Estimated by a model fitted to DFT

When a Sb(0001)/Sb₂Te₃(0001) stack is calculated with ML-estimated r²SCAN+rVV10 (remark: this method failed a lab check: work of separation), the work of separation is 0.4 J/m².
We ran ML-estimated r²SCAN+rVV10 on the BaO-ended BaZrO₃(001)/Pd(111) interface (remark: this method failed a lab check: a work of adhesion's change between two substrates) and found that its work of separation is 1 J/m².
When an IrGe₄(0001)/CaMg₂N₂(0001) stack is calculated with ML-estimated r²SCAN+rVV10 (remark: this method failed a lab check: work of separation), the work of separation is 1.7 J/m².
We ran ML-estimated r²SCAN+rVV10 on the ZnTiO₃(10−14)/NiAl(110) interface (remark: this method failed a lab check: a work of adhesion's change between two substrates) and found that its work of separation is 1.7 J/m².
When a SrCN₂(01-12)/AgLaOS(001) stack is calculated with ML-estimated r²SCAN+rVV10, the work of separation is 0.8 J/m².
We ran ML-estimated r²SCAN+rVV10 on a LuMg(100)/HfB₁₂(100) stack and found that its work of separation is 4.6 J/m².
When a PtGe₂(101)/ErAs(100) stack is calculated with ML-estimated r²SCAN+rVV10, the work of separation is 1.4 J/m².
When a BaSb₂O₆(11-20)/AuBr(001) stack is calculated with ML-estimated r²SCAN+rVV10, the work of separation is 0.2 J/m².
When a Nb₄AlC₃(0001)/NbSi₂(0001) stack is calculated with ML-estimated r²SCAN+rVV10, the work of separation is 4.7 J/m².
When the Li₃PO₄(110)/NiAl(110) interface is calculated with ML-estimated r²SCAN+rVV10 (remark: this method failed a lab check: a work of adhesion's change between two substrates), the work of separation is 0.6 J/m².
We ran ML-estimated r²SCAN+rVV10 on a MoN(10-10)/V₃B₂(201) stack and found that its work of separation is 4.7 J/m².
We ran ML-estimated r²SCAN+rVV10 on a Pd₄Se(100)/LaCuO₃(10-14) stack and found that its work of separation is 1.9 J/m².
We ran ML-estimated r²SCAN+rVV10 on a CoSi(100)/PbCl₂(100) stack (remark: this method failed a lab check: work of separation) and found that its work of separation is 0.9 J/m².
We ran ML-estimated r²SCAN+rVV10 on a SrAgP(0001)/NaI(100) stack and found that its work of separation is 0.5 J/m².
We ran ML-estimated r²SCAN+rVV10 on a hexagonal Co(0001)/CaAgAs(10-10) stack (remark: this method failed a lab check: work of separation) and found that its work of separation is 2.4 J/m².
We ran ML-estimated r²SCAN+rVV10 on a LaZn(111)/Ni₃C(10-14) stack and found that its work of separation is 3.5 J/m².